Estimates, from a fitted model

Table. ML-estimated lattice thermal conductivity [W/(m K)].
RuGe0.14Sb2Te0.86 (Im-3, no. 204) is 1.3
Ba2ZrTe2Se2 is 1.0
Ga0.2Cu2Ge0.8Se3 is 2.1
Y4TeBi3 is 5.5
AgScS2 is 1.4
La0.8366Sc0.0534Fe4Sb12.02 is 1.4
Ge0.29Sb2Te0.71Ru (Im-3, no. 204) is 1.7
PdRuSb is 2.7